These notes report only estimates from a machine-learned model of what the named methods would give, not calculations or measurements. Some random noise has been added.

ML-estimated r2SCAN meta-GGA | HfGeO₄(001) covered first with S at a dose of 4.3e14 cm^-2 and then with Sn(100) (remark: not checked against measurements) | relaxed work of separation | about 0.03 J m-2
ML-estimated HSE06 hybrid DFT binding energy (energy cost of separating the pair) for neutral pair from neutral constituents for S on Ge's site next to Zr on Si's site in zinc-blende SiGe (F-43m, an ordered alloy): 1.85 eV.
In the ML-estimated r2SCAN meta-GGA description of the Co_i defect at the boundary between Si(111) and a film of MoAl₅ (relaxed from COD 1522874) (remark: an idealized interface), the segregation energy (minimum dopant energy over interface sites minus its energy within the semiconductor) is about -2.7 eV.
ML-estimated r2SCAN+rVV10 work of separation for the Ta(110)/Al-terminated Ti₂AlN(0001) interface after the addition of 6.5e14 Cl atoms per square centimetre (remark: this method has passed no lab check, and failed one on pairs that react): about 0.2 J m-2.
Result for a vacant site bordered by one Ga and one Si in substitutional positions in diamond-cubic germanium (Fd-3m), ML-estimated HSE06 hybrid DFT level, total binding energy (energy released on assembling the neutral cluster from isolated neutral defects): about 0.7 eV.
In the ML-estimated r2SCAN meta-GGA description of the Au(111)/TiN(001) boundary decorated with 10.1 atoms of Cl per square nanometre (remark: not checked against measurements), the work of separation (relaxed separated slabs minus the joined interface, per unit area, with the impurity on its preferred side) is 0.2 J m-2.
Next is Bi on S's site next to interstitial H in 2H-MoS2 (P63/mmc), where ML-estimated HSE06 hybrid DFT puts the binding energy (positive if they attract) (between neutral defects) at 1.2 eV.
Estimated interfacial segregation energy for the Bi_Si substitutional defect in the interfacial region of Sn (white tin)/Si(111) (remark: an idealized interface) (ML-estimated r2SCAN meta-GGA): -1.6 eV.
ML-estimated HSE06 hybrid DFT | interstitial silver next to a scandium substitutional in Si | binding energy (positive if they attract) (between neutral defects) | about 2.8 eV
The entry for the Co(0001)-on-Y₂SiO₅(-111) interface carrying 0.19 ML of N (remark: not checked against measurements) records the ML-estimated r2SCAN meta-GGA relaxed separation work as about 0.9 J m-2.
For the TaB₂/Si(111) interface with interstitial Nb (remark: an idealized interface), the segregation energy (final minus initial energy as the dopant leaves the semiconductor interior for the best interface site) at the ML-estimated r2SCAN meta-GGA level of theory is about -2.1 eV.
If ML-estimated HSE06 hybrid DFT is used for a defect pair of a tungsten interstitial and substitutional indium on the germanium site in zinc-blende GeSi (an ordered alloy), the resulting pair binding energy (neutral pair from neutral constituents, energy cost of separating the pair) is 1.5 eV.
The table lists the ML-estimated HSE06 hybrid DFT association energy (energy cost of separating the pair) for neutral defects for the C interstitial adjacent to P incorporated on the O sublattice in tetragonal SnO as about 1.0 eV.
Applied to the niobium-palladium pair (Nb_{i}–Pd_{Ge}) in zinc-blende Si0.5Ge0.5 (ordered alloy structure), ML-estimated HSE06 hybrid DFT gives the E_b (neutral defects, > 0 is attractive) as 1.7 eV.
